ML-r2SCAN gives MgAl₄SnSe₆ (space group I2₁2₁2₁) a r2SCAN-BTE orientationally averaged lattice thermal conductivity at 300 K in the isotopically pure limit of 2.89 W/(m K). ML-r2SCAN+rVV10 gives InSbSeS2 (space group P3m1) a r2SCAN-BTE orientationally averaged lattice thermal conductivity at 300 K in the isotopically pure limit of 2.01 W/(m K). ML-r2SCAN+U gives Co₆Ba₅O₁₅ (space group P2₁) (at a temperature of 300 K) a lattice thermal conductivity κ_pure of isotopically pure material of 1.65 W/(m K). ML-r2SCAN+rVV10 predicts that SrCaS₂ (space group P1) (at a temperature of 300 K) has a lattice thermal conductivity κ_pure of isotopically pure material of 5.4 W/(m K). ML-r2SCAN+rVV10 gives Ca₂ZnTe₃ (space group C2/c) (temperature: 300) a r2SCAN-BTE orientationally averaged lattice thermal conductivity at 300 K in the isotopically pure limit of 0.84 W/(m K). ML-r2SCAN+rVV10 gives Rb₄CeAc₃S₈ (space group R3̄m) a r2SCAN-BTE orientationally averaged lattice thermal conductivity at 300 K in the isotopically pure limit of 2.53 W/(m K). ML-r2SCAN predicts that Lu₄ZrSn₂O₁₂ (space group C2/m) (temperature: 300) has a r2SCAN-BTE orientationally averaged lattice thermal conductivity at 300 K in the isotopically pure limit of 11.1 W/(m K). ML-r2SCAN gives Rb₂KAlF₆ (space group Fm3̄m) (at a temperature of 300 K) a lattice thermal conductivity κ_pure of isotopically pure material of 1.45 W/(m K). ML-r2SCAN predicts that RbBaAs (space group Pnma) (at a temperature of 300 K) has a lattice thermal conductivity κ_pure of isotopically pure material of 0.68 W/(m K). ML-r2SCAN predicts that Ca₃B₂N₄ (space group C2/m) (at a temperature of 300 K) has a lattice thermal conductivity κ_pure of isotopically pure material of 6.5 W/(m K). ML-r2SCAN gives AgSbSe₂ (space group C2/c) (at a temperature of 300 K) a lattice thermal conductivity κ_pure of isotopically pure material of 0.54 W/(m K). ML-r2SCAN gives Ag₂TeS₃ (space group P1) a r2SCAN-BTE orientationally averaged lattice thermal conductivity at 300 K in the isotopically pure limit of 0.41 W/(m K).